# A fitted model's guesses for known or invented materials (not first-principles results)

[ML-r²SCAN+U] olivine-type LiNiPO4: maximum phonon frequency = 1168 cm-1
[ML-r²SCAN] SrCa6Si3N2 in No. 65: colour parameter L* = 66.4
[ML-r²SCAN+rVV10 with HSE06 band edges] Fm-3m CaO(100) on Pm-3m SrGeO3(100): ΔE_c (CaO relative to SrGeO3) = 3.08 eV
[ML-r²SCAN] Sc2PtO4 in Cmcm: m_e* along c = 1.45 mₑ
[ML-r²SCAN] Mg3InSn3MoIr8 in No. 123: interband ε_2 at 0.75 eV = 40.6
[ML-r²SCAN+rVV10 with HSE06 band edges] Sb2S3 in P-1, As on S's site (remark: further charges may be stable): (+/0) donor level below the conduction band = 1.51 eV
[ML-r²SCAN+U] Mn4Cu2H6NF3 in No. 164: spacing of the two lowest conduction bands in the spin channel of the CBM = 0.78 eV
[ML-r²SCAN] CaPd2Si2 in No. 118: resistivity–mean free path product (ρλ) = 12.2 ×10⁻¹⁶ Ω m²
[ML-r²SCAN] IrPdRh2Au in No. 107: interband ε_2 at 2 eV = 27.0
[ML-r²SCAN] ZrPt4 in No. 87: spectral reflectance R(λ) at 550 nm = 56.7 %
[ML-r²SCAN] Hg5Mo4SeS11 in Cmc21: m_e* along c = 1.32 mₑ
[ML-HSE06] FeTiWSe6 in No. 102: sub-gap reflectivity R = 0.335
[ML-r²SCAN] Pd6AuSn2 in No. 12: interband ε_2 at 1.5 eV = 15.6
[ML-r²SCAN] BaCaGa2Sc2 in No. 99: ρ_calc = 3.97 g/cm3
[ML-r²SCAN+U shifted to the HSE06 gap] NaBiGe3O8 in No. 156: n_o(589 nm) = 1.92
[ML-r²SCAN] TiRe2 in No. 167: ρλ product along the best axis = 10.4 ×10⁻¹⁶ Ω m²